These calculated values have been blurred a little, so none is exact.

The approximate HSE06 hybrid DFT result for the metastable (5+/4+) transition level above the valence band of the N-Ta pair (N_O–Ta_Hf) in monoclinic HfO₂ (P2₁/c, monoclinic) (remark: the host may rearrange around N_O–Ta_Hf(+5)) is 1.10 eV.
The value we adopt for the approximate r2SCAN meta-GGA 3D migration barrier of Si hopping between interstitial positions in gallium arsenide (GaAs) (charge state 0) is about 0.8 eV.
Within the approximate r2SCAN meta-GGA approximation, the shift in band alignment of Al₀.₅Ga₀.₅As with respect to GaAs for bismuth substituted for arsenic at the interface of Al₀.₅Ga₀.₅As grown on GaAs(001) (1.56×10¹⁴ per cm²) takes the value 0.02 eV.
In this work, the activation energy of diffusion for vacancy-mediated Ti diffusion on the Ta sublattice in bcc Ta (Im3̄m, cubic) at the approximate r2SCAN meta-GGA level is about 3.88 eV.
The approximate r2SCAN meta-GGA functional places the unrelaxed interfacial separation energy per unit area for a Sc₃Ti gate electrode on a-HfSiO₄ (remark: a learned potential made the glass) at about 3.4 J/m2.
The approximate HSE06 hybrid DFT functional places the metastable (2+/+) double donor level below the conduction band for the O-O pair (O_P–O_P) in gallium phosphide (GaP) at about 1.23 eV.
Property: valence band lineup (WSeS measured from BiITe); system: BiITe on WSeS (remark: this method failed a lab check: barrier for holes); approximate r2SCAN+rVV10 with HSE06 band edges value: about 0.10 eV.
The predicted valence band lineup (ZrNI measured from PbI₂) for the 2D heterostructure PbI₂/ZrNI (remark: this method failed a lab check: barrier for holes), using approximate r2SCAN+rVV10 with HSE06 band edges, is about 1.41 eV.
The binding energy E_b (> 0 is attractive) for V_Ga′′′ + Hᵢ• → (V_Ga-Hᵢ)′′ obtained with approximate HSE06 hybrid DFT for the vacancy-H pair (V_Ga–Hᵢ) in β-Ga₂O₃ (remark: v_Ga–H_i can rearrange into a lower defect; v_Ga can rearrange into a lower defect) is 2.4 eV.
For interfacial O_i in Si₀.₅Ge₀.₅/Ge(001) (1.55×10¹⁴ per cm²) (remark: the alloy is an ordered stand-in), approximate r2SCAN meta-GGA gives the change in ΔE_v and ΔE_c (Si₀.₅Ge₀.₅ − Ge) as about 0.04 eV.
For nitrogen substituted for arsenic at the interface of In₀.₂₅Ga₀.₇₅As grown on GaAs(001) (1.56×10¹⁴ per cm²), we find the approximate r2SCAN meta-GGA substitutional impurity energy on the arsenic site in the second atomic plane of GaAs, referenced to the principal interface site to be about 0.20 eV.
For B on C's site next to B on Si's site in 4H-SiC (P63mc), approximate r2SCAN meta-GGA gives the (-/2-) double acceptor level above the valence band as 1.5 eV.
We report the approximate r2SCAN+rVV10 with HSE06 band edges valence band lineup (PtTeSe measured from CdPSe₃) for the 2D heterostructure CdPSe₃/PtTeSe (remark: this method failed a lab check: barrier for holes) as 0.57 eV.
Q: What is the approximate r2SCAN (VASP, relaxed, k points: 6) change in electron Schottky barrier height for sample 20 of the contact of amorphous Ti₀.₅₀Si₀.₅₀ on silicon with Si replaced by B at plane 5, site 2 (4 Si neighbours)? A: about 1.14 eV.
Note on crystalline RuW on amorphous HfO2 with 7 O/nm² between them (remark: a learned potential made the glass): unrelaxed interfacial separation energy per unit area with approximate r2SCAN meta-GGA is about 1.7 J/m2.
As for the S-vacancy pair (S_As–V_As) in gallium arsenide (GaAs) (remark: the host may rearrange around S_As–v_As(0); S_As–v_As can rearrange into a lower defect; v_As can rearrange into a lower defect), the binding energy E_b (> 0 is attractive) for S_As• + V_As′ → (S_As-V_As)× with approximate r2SCAN meta-GGA comes out at 0.07 eV.
Approximate r2SCAN meta-GGA predicts the upper bound on the 3D migration barrier for vacancy-mediated Ga diffusion on the Be sublattice in wurtzite BeO (P6₃mc, hexagonal, charge state -1) to be 2.17 eV.
Approximate r2SCAN meta-GGA | GaAs on Ge(001) with S incorporated on Ge sites at the interface (1.55×10¹⁴ per cm²) | segregation energy from bulk Ge | -0.6 eV
